Predictions of a model fitted to DFT for possibly hypothetical materials (not simulated directly).

ML-r2SCAN+rVV10 predicts that Cu(111) on Sn-ended CaSnO3(010) (orthorhombic perovskite structure) (remark: this method failed a lab check) has an ideal work of separation of 1.64 J/m^2.
ML-r2SCAN+rVV10 gives TiN(001) on BaF2(110) (fluorite structure) (remark: this method failed a lab check) an ideal work of separation of 0.59 J/m^2.
ML-r2SCAN+rVV10 gives Fe(110) on top of Sr2TiO4(001) (K2NiF4 type) (remark: this method failed a lab check) an ideal work of separation of 1.24 J/m^2.
ML-r2SCAN+rVV10 predicts that Pd(111) on Ti2N(111) (anti-rutile structure) (remark: this method failed a lab check) has an ideal work of separation of 3.96 J/m^2.
ML-r2SCAN+rVV10 predicts that TiN(001) on top of Mo-terminated Mo3Si(001) (A15 type) (remark: this method failed a lab check) has an ideal work of separation of 2.33 J/m^2.
ML-r2SCAN+rVV10 predicts that Re(0001) on top of Sn-terminated Zr2SnC(0001) (211 MAX type) (remark: this method failed a lab check) has an ideal work of separation of 3.37 J/m^2.
ML-r2SCAN+rVV10 gives Pb(111) on top of W2B(101) (CuAl2 type) (remark: this method failed a lab check) an ideal work of separation of 2.40 J/m^2.
ML-r2SCAN+rVV10 predicts that Bi(0001) on Ta2O5(111) (B-type pentoxide structure) (remark: this method failed a lab check) has an ideal work of separation of 0.31 J/m^2.
ML-r2SCAN+rVV10 predicts that Mo(110) on top of Ni2B(101) (CuAl2 type) (remark: this method failed a lab check) has an ideal work of separation of 4.96 J/m^2.
ML-r2SCAN+rVV10 gives Al3Sc(111) on top of Na2O(110) (antifluorite type) (remark: this method failed a lab check) an ideal work of separation of 1.34 J/m^2.
ML-r2SCAN+rVV10 predicts that RuAl(110) on top of B-terminated ScB2(11−21) (aluminium diboride type) (remark: this method failed a lab check) has an ideal work of separation of 4.44 J/m^2.
ML-r2SCAN+rVV10 gives Ca(111) on top of LaOBr(001) (matlockite type) (remark: this method failed a lab check) an ideal work of separation of 0.32 J/m^2.
ML-r2SCAN+rVV10 predicts that Zn(0001) on top of SrF2(111) (fluorite type) (remark: this method failed a lab check) has an ideal work of separation of 0.36 J/m^2.
ML-r2SCAN+rVV10 predicts that CoAl(110) on top of B2O3(01−11) (trigonal boria type) (remark: this method failed a lab check) has an ideal work of separation of 0.34 J/m^2.
ML-r2SCAN+rVV10 gives Ga(010) on top of VC(001) (rock salt type) (remark: this method failed a lab check) an ideal work of separation of 1.54 J/m^2.
ML-r2SCAN+rVV10 predicts that CuZn(110) on Ni2Si(210) (Co2Si structure) (remark: this method failed a lab check) has an ideal work of separation of 3.19 J/m^2.
ML-r2SCAN+rVV10 predicts that Pb(111) on top of Ti2N(111) (anti-rutile type) (remark: this method failed a lab check) has an ideal work of separation of 1.53 J/m^2.
ML-r2SCAN+rVV10 gives Ru(0001) on top of YAlO3(010) (orthorhombic perovskite type) (remark: this method failed a lab check) an ideal work of separation of 2.20 J/m^2.
ML-r2SCAN+rVV10 gives Sr(111) on MgO(001) (rock salt structure) (remark: this method failed a lab check) an ideal work of separation of 0.38 J/m^2.
ML-r2SCAN+rVV10 predicts that Pd(001) on ZrSi2(001) (C49 structure) (remark: this method failed a lab check) has an ideal work of separation of 4.67 J/m^2.
ML-r2SCAN+rVV10 gives CuZn(110) on top of LaScO3(010) (orthorhombic perovskite type) (remark: this method failed a lab check) an ideal work of separation of 1.31 J/m^2.
ML-r2SCAN+rVV10 gives Rh(001) on top of Ta2O5(110) (B-type pentoxide type) (remark: this method failed a lab check) an ideal work of separation of 1.50 J/m^2.
ML-r2SCAN+rVV10 predicts that Cu3Au(111) on Ti2N(111) (anti-rutile structure) (remark: this method failed a lab check) has an ideal work of separation of 2.71 J/m^2.
ML-r2SCAN+rVV10 gives K(110) on top of BeAl2O4(101) (olivine type) (remark: this method failed a lab check) an ideal work of separation of 0.77 J/m^2.
ML-r2SCAN+rVV10 predicts that Zn(0001) on top of HfC(110) (rock salt type) (remark: this method failed a lab check) has an ideal work of separation of 3.03 J/m^2.
ML-r2SCAN+rVV10 gives Sc(0001) on WSi2(110) (molybdenum disilicide structure) (remark: this method failed a lab check) an ideal work of separation of 3.92 J/m^2.
ML-r2SCAN+rVV10 predicts that Ru(0001) on top of NiSi2(111) (fluorite type) (remark: this method failed a lab check) has an ideal work of separation of 4.06 J/m^2.
ML-r2SCAN+rVV10 predicts that TiN(001) on V-ended VB2(0001) (aluminium diboride structure) (remark: this method failed a lab check) has an ideal work of separation of 3.24 J/m^2.
ML-r2SCAN+rVV10 predicts that CuAu(101) on top of La-terminated La2SiO5(010) (X1 oxyorthosilicate type) (remark: this method failed a lab check) has an ideal work of separation of 0.84 J/m^2.
ML-r2SCAN+rVV10 predicts that Hf(0001) on Sc2O3(110) (bixbyite structure) (remark: this method failed a lab check) has an ideal work of separation of 1.87 J/m^2.
ML-r2SCAN+rVV10 gives Pd(111) on NiGe(210) (MnP structure) (remark: this method failed a lab check) an ideal work of separation of 3.21 J/m^2.
ML-r2SCAN+rVV10 gives In(101) on top of Hf-terminated HfB2(0001) (aluminium diboride type) (remark: this method failed a lab check) an ideal work of separation of 3.05 J/m^2.